Formula; Method; Remark; Density [g/cm³]
a-Ta69Si5B22P4 (at.%); ML-r²SCAN; a learned potential made the glass; 14.36
melt-quenched amorphous Hf0.38La0.38Zr0.24O0.91N0.6; ML-r2SCAN+rVV10; a learned potential made the glass; 7.29
melt-quenched amorphous Hf41W8N51 (at.%); ML-r²SCAN; a learned potential made the glass; 12.17
a-Fe59Co22Ti7B12 (at.%); ML-r²SCAN; a learned potential made the glass; 7.47
melt-quenched amorphous Si0.82B0.18O1.44N0.32; ML-r2SCAN+rVV10; a learned potential made the glass; 2.27
melt-quenched amorphous Al0.51La0.49ON0.33; ML-r2SCAN+rVV10; a learned potential made the glass; 5.00
amorphous Zr67Ti20Ba13 oxide; ML-r2SCAN+rVV10; a learned potential made the glass; 5.15
melt-quenched amorphous ZrO2–Na2O (88.9 mol% ZrO2, 11.1 mol% Na2O); ML-r2SCAN+rVV10; a learned potential made the glass; 5.06
amorphous Ti65Al29Ba6 oxide; ML-r2SCAN+rVV10; a learned potential made the glass; 3.88
melt-quenched amorphous Ba10Sb3Te87 (at.%); ML-r2SCAN+rVV10; a learned potential made the glass; 5.72
melt-quenched amorphous Al2O3–SiO2–ZnO (56.2 mol% Al2O3, 34.4 mol% SiO2, 9.4 mol% ZnO); ML-r2SCAN+rVV10; a learned potential made the glass; 3.08
melt-quenched amorphous SiO2–ZrO2–Al2O3 (63.3 mol% SiO2, 25.6 mol% ZrO2, 11.1 mol% Al2O3); ML-r2SCAN+rVV10; a learned potential made the glass; 3.04
melt-quenched amorphous W58Si21P21 (at.%); ML-r²SCAN; a learned potential made the glass; 13.18
amorphous Si22Ba78; ML-r2SCAN+rVV10; a learned potential made the glass; 4.41
melt-quenched amorphous Sb28P25Te17S30 (at.%); ML-r2SCAN+rVV10; a learned potential made the glass; 4.31
melt-quenched amorphous SiO2–TiO2 (96 mol% SiO2, 4 mol% TiO2); ML-r2SCAN+rVV10; a learned potential made the glass; 2.24